Task: estimate the ML-r2SCAN+rVV10 shifted to the HSE06 gap result for Ba2PSe5 (P2_1/c, #14).
Answer: absorption threshold for vertical transitions at α = 1 μm⁻¹ 2.19 eV

Task: estimate the ML-r2SCAN with HSE06 band edges result for the B_N defect in O3N2 (Ia-3, #206) (under the most favorable growth conditions for the defect) (remark: further charges may be stable).
Answer: defect formation energy ΔH_D,q (q = +2, E_F = E_V) 0.86 eV

Q: What does ML-r2SCAN+rVV10 give for Ba(HF)2(PF6)2 (P-1, #2)?
A: The density is 3.25 g/cm³.

Task: estimate the ML-DFT (PBEsol) result for GdTaO4 (P-6m2).
Answer: wavenumber of the most intense infrared band 401 cm-1